Surrogate-model predictions

ML-predicted HSE06 hybrid DFT predicts that the Al_{Hf}-S_{O} complex in o-hafnium(IV) oxide (space group Pca2_1) has a binding energy (positive if they attract) (Al_Hf(-1) + S_O(+2) → Al_Hf–S_O(+1)) of 1.85 eV.
estimated HSE06 hybrid DFT gives migration of the gallium interstitial in diamond-cubic carbon (charge state +3) a migration barrier of 2.46 eV.
ML-predicted HSE06 hybrid DFT gives the B_{Sr}-In_{Ti} complex in tetragonal strontium titanium trioxide (space group I4/mcm) a binding energy (positive if they attract) (B_Sr(+1) + In_Ti(-1) → B_Sr–In_Ti(0)) of 0.22 eV.
surrogate HSE06 hybrid DFT predicts that Ag on Ce's site next to Fe on Ce's site in ceria (CeO2) has a binding energy (positive if they attract) (Ag_Ce(-3) + Fe_Ce(-1) → Ag_Ce–Fe_Ce(-4)) of -0.01 eV.
ML-estimated HSE06 hybrid DFT gives the As_{In}-Mg_{In} complex in indium monophosphide (InP) a binding energy (positive if they attract) (Fermi level at the valence band's top) of 0.6 eV.
ML-predicted HSE06 hybrid DFT gives an interstitial sodium atom next to an interstitial vanadium atom in hafnium(IV) silicate (HfSiO4) (space group I4_1/amd) (remark: shallow levels aren't counted) a transition level above valence band (+4/+3) of 2.03 eV.
ML-HSE06 hybrid DFT gives the Ga_{Si}-Pd_{Si} complex in elemental silicon (Si) a binding energy (positive if they attract) (Fermi level at the conduction band's bottom) of 0.08 eV.
ML-predicted HSE06 hybrid DFT gives the Cd_{Ge}-N_{O} complex in tetragonal germanium(IV) oxide a binding energy (positive if they attract) (Cd_Ge(-2) + N_O(0) → Cd_Ge–N_O(-2)) of -0.01 eV.